| crystal | space group | method | hole eff. mass [m_0] |
|---|---|---|---|
| KAgZrS$_3$ | P2$_1$/m | ML-r2SCAN | 1.1 |
| Ba$_2$SiSe$_4$ | P2$_1$/m | ML-r2SCAN+rVV10 | 0.8 |
| PbTcF6 | C2/m | ML-r2SCAN+rVV10 | 11 |
| N14H10O4Sn | P-1 | ML-r2SCAN+rVV10 | 11 |